## Tl2AgNbS4 in #2
ML-r²SCAN and r²SCAN+rVV10 results
static dielectric constant: 18